Rough figures, taken from calculations and perturbed at random

Crystal & System & Theory & Remark & Result \\
\hline
α-Al2O3 & substitutional N on the O sublattice paired with Zr in place of one Al atom & approximate HSE06 & - & binding energy of the complex formed via N_O(+1) + Zr_Al(+1) → N_O–Zr_Al(+2) -0.13 eV \\
polar orthorhombic HfO2 & Y in place of one Hf atom beside substitutional Al on the Hf sublattice & approximate HSE06 & the host may rearrange around Al_Hf–Y_Hf(+1); the host may rearrange around Al_Hf(+1) & binding energy of the pair in charge state +1 1.32 eV \\